Surrogate-model predictions

## monoclinic HfO2, nearest-neighbour configuration of substitutional S on the O site and the Be_Hf substitutional defect
ML-HSE06 results
Fermi-level-dependent binding energy at the conduction band's bottom: 1.53 eV

## quartz-type GeO2, Li_Ge-Mg_Ge complex
estimated HSE06 results
binding energy (positive if they attract) (Fermi level at the conduction band's bottom): -3.67 eV

## zinc-blende GaAs (F-43m), substitutional Hf on the Ga site immediately neighbouring Be substituting for Ga
ML-predicted HSE06 results
fixed-charge binding energy (q = 0): 0.32 eV

## zinc-blende ZnSe (F-43m), interstitial F atom next to S substituting for Se
ML-HSE06 results
binding energy with pair and constituents neutral: 0.18 eV

## anatase (TiO2), Zn_Ti substitutional defect directly beside Si at a site normally held by Ti
ML-predicted HSE06 results
binding energy for E_F pinned at mid-gap: 0.25 eV

## periclase (MgO), complex of one Na atom in place of a host Mg atom and one S atom in place of a host O atom at nearest-neighbour separation
estimated HSE06 results
binding energy when E_F lies at the conduction band's bottom: 0.05 eV

## wurtzite AlN (P63mc), nearest-neighbor pair of interstitial oxygen and substitutional lithium on the aluminum sublattice
ML-HSE06 results
stabilization energy of the pair in Li_Al(+1) + O_i(0) → Li_Al–O_i(+1): 1.79 eV

## Hf0.5Zr0.5O2 in hafnia's polar orthorhombic form, with Hf and Zr in alternate (001) planes, first-neighbour pair formed by Co at an interstitial site and La on the Zr sublattice
ML-HSE06 results
binding energy (positive if they attract) (between neutral defects): 3.88 eV

## 3C-SiC, B_C-Ge_Si pair
ML-predicted HSE06 results
binding energy (positive if they attract) (B_C(-1) + Ge_Si(0) → B_C–Ge_Si(-1)): 0.1 eV

## bixbyite Y2O3, Sc on Y's site next to interstitial Mn
ML-estimated HSE06 results
neutral binding energy: 0.3 eV

## wurtzite GaN, S_N-Zr_Ga complex
surrogate HSE06 results
energy gain upon S_N(+1) + Zr_Ga(+1) → S_N–Zr_Ga(+2): -0.73 eV

## BN (F-43m), S on the N sublattice in the first coordination shell of substitutional Cu on the B site
ML-HSE06 results
defect-pair binding energy for Cu_B(-2) + S_N(+1) → Cu_B–S_N(-1): 1.98 eV

## wurtzite ZnO (P63mc), Ge_Zn-Zn_O pair
ML-predicted HSE06 results
binding energy (Fermi level at mid-gap): -0.22 eV

## diamond cubic Si (Fd-3m), nearest-neighbor pair of a N atom at an interstitial site and Pt on the Si site
ML-HSE06 results
fixed-charge binding energy (q = 0): 1.47 eV

## rutile SnO2, substitutional P on the Sn site directly beside one Be atom in place of a host Sn atom
ML-estimated HSE06 results
fixed-charge binding energy for Be_Sn(-1) + P_Sn(+1) → Be_Sn–P_Sn(0): 1.01 eV

## monoclinic ZrO2, Sc at a site normally held by Zr next to the B-on-Zr substitution
estimated HSE06 results
binding energy for E_F pinned at the host's own trapped hole's level: 0.68 eV